A fitted model's guesses for known or invented materials:

[ML-r²SCAN] monoclinic PrPtF7 (No. 14): elastic constant C66 = 35 GPa
[ML-r²SCAN] Ba2CaMgY2F14 (C2/c): summed IR intensity ΣI_IR = 5410 km/mol
[ML-r²SCAN] ZnFe6Si5 (P21/m): maximum ρλ over the transport axes = 71 ×10⁻¹⁶ Ω m²
[ML-r²SCAN] rhombohedral La(HCO2)3 (No. 160): magnitude of the hydrostatic piezoelectric coefficient d_h = 2.0 pC/N
[ML-r²SCAN] La7YBe4AlGa3 (P-31c): hyperbolic window width = 0.00 eV
[ML-r²SCAN] tetragonal Co4Ga3Zr (No. 123): T_lum (film thickness 10 nm) = 24 %
[ML-r2SCAN shifted to the HSE06 gap] monoclinic K3PF6 (No. 14): index of refraction n for 589 nm light = 1.5
[ML-r2SCAN+U] orthorhombic AsFeO3 (No. 62): compressional wave velocity = 6.6 km s⁻¹
[ML-r²SCAN] hexagonal LaPt6Ge3S (No. 187): T_lum (film thickness 10 nm) = 27 %
[ML-r2SCAN+U] BaCaMoF7 (P21/c): energy of the next same-spin conduction band above the lowest conduction band = 0.0 eV
[ML-r2SCAN shifted to the HSE06 gap] triclinic MnAl6MoPdO15 (No. 1): index of refraction n for 589 nm light = 2.2
[ML-r2SCAN+U] Cs2UCr3SiBr14 (P1): predicted minimum vertical gap between the valence and conduction bands = 0.7 eV